Estimates for ideal, clean interfaces

Within ML-predicted r²SCAN+rVV10, NbB2 (10-11) deposited on LaS (100) is found to have a work of separation of 1.9 J m⁻².
Within ML-predicted r²SCAN+rVV10, the interface between Pb (001) and Al-terminated aluminium diboride-structured AlB2 (0001) (remark: this method has passed no lab check, and failed one on pairs that react) is found to have a work of separation of 1 J m⁻².
trigonal La2O3 (0001) deposited on GdTaO4 (010) was studied in ML-predicted r²SCAN+rVV10, where its work of separation equals 1.5 J m⁻².
Fd-3m YPt2(100) on Fddd BaAu2P4(001) was studied in ML-predicted r²SCAN+rVV10 (remark: this method failed a lab check: work of separation), where its work of separation equals 2.6 J m⁻².
NdSb (100) deposited on PdCoO2 (01-15) was studied in ML-predicted r²SCAN+rVV10, where its work of separation equals 2.4 J m⁻².
Within ML-predicted r²SCAN+rVV10, Pnma TiSi(210) on Pm-3m LaSn3(100) is found to have a work of separation of 1.8 J m⁻².
Within ML-predicted r²SCAN+rVV10, CoAl(110) on Ti-ended TiB2(0001) (aluminium diboride structure) (remark: this method has passed no lab check, and failed one on pairs that react) is found to have a work of separation of 4.9 J m⁻².
Within ML-predicted r²SCAN+rVV10, ZrH2 (101) deposited on Ga3PO7 (11-20) (remark: this method failed a lab check: work of separation) is found to have a work of separation of 2.5 J m⁻².
Within ML-predicted r²SCAN+rVV10, V(110) on KBr(001) (rock salt structure) (remark: this method failed a lab check: a work of adhesion's change between two substrates) is found to have a work of separation of 0.5 J m⁻².
Pmmn Cu3Sn(100) on R-3m AgScO2(0001) was studied in ML-predicted r²SCAN+rVV10 (remark: this method failed a lab check: work of separation), where its work of separation equals 1.9 J m⁻².
NbC (100) deposited on NaRhO2 (0001) was studied in ML-predicted r²SCAN+rVV10 (remark: this method failed a lab check: work of separation), where its work of separation equals 0.7 J m⁻².
AlB2 (0001) deposited on Bi2Se3 (0001) was studied in ML-predicted r²SCAN+rVV10 (remark: this method failed a lab check: work of separation), where its work of separation equals 1 J m⁻².
ε-GaSe (0001) deposited on NdPO4 (010) was studied in ML-predicted r²SCAN+rVV10, where its work of separation equals 0.2 J m⁻².
Within ML-predicted r²SCAN+rVV10, the interface between Rh (111) and C49-structured ZrSi2 (001) (remark: this method has passed no lab check, and failed one on pairs that react) is found to have a work of separation of 4.5 J m⁻².
CoGa3 (001) deposited on Ni3P (100) was studied in ML-predicted r²SCAN+rVV10, where its work of separation equals 3.5 J m⁻².
Within ML-predicted r²SCAN+rVV10, Zr (10-11) deposited on Pt2B (0001) is found to have a work of separation of 4.7 J m⁻².
Within ML-predicted r²SCAN+rVV10, TiSb2 (112) deposited on FeSn (0001) is found to have a work of separation of 2.5 J m⁻².
La2BiO2 (103) deposited on δ-NbN (100) was studied in ML-predicted r²SCAN+rVV10, where its work of separation equals 1.4 J m⁻².
Within ML-predicted r²SCAN+rVV10, YB12 (110) deposited on NbRh3 (110) is found to have a work of separation of 4.9 J m⁻².
Ra (100) deposited on NaCl (100) was studied in ML-predicted r²SCAN+rVV10 (remark: this method failed a lab check: work of separation), where its work of separation equals 0.2 J m⁻².
Within ML-predicted r²SCAN+rVV10, R3m BaTiO3(11-20) on I41/amd Mg2NF(101) is found to have a work of separation of 1.1 J m⁻².
Within ML-predicted r²SCAN+rVV10, MoSi2 (001) deposited on LiNbO3 (11-20) (remark: this method failed a lab check: work of separation) is found to have a work of separation of 1.7 J m⁻².
Sc2C (01-11) deposited on SrMg2As2 (10-11) was studied in ML-predicted r²SCAN+rVV10 (remark: this method failed a lab check: work of separation), where its work of separation equals 1 J m⁻².
Within ML-predicted r²SCAN+rVV10, Pnnm OsAs2(010) on Cmcm BaPdS2(110) is found to have a work of separation of 0.9 J m⁻².